Pt(111) contact to ML MoS₂ by ML-r²SCAN+rVV10 with HSE06 band edges (remark: this method failed a lab check) => Schottky barrier Φn 0.9 eV
film of Cr(110) on Li-terminated LiAlO₂(101) by ML-r²SCAN+rVV10 with HSE06 band edges => Schottky barrier Φn 1.9 eV
tetragonal YTa₂In₃B₂O₁₄ (space group I4₁md), substitutional Ti on the Ta site (Ti_{Ta}), under the most favorable growth conditions for the defect by ML-r²SCAN with HSE06 band edges (remark: further charges may be stable) => formation energy with the Fermi level at midgap 0.4 eV
monoclinic Sr₂AcTaO₆ (space group P2₁/c) by ML-r²SCAN+U => effective mass of electrons 0.9 m₀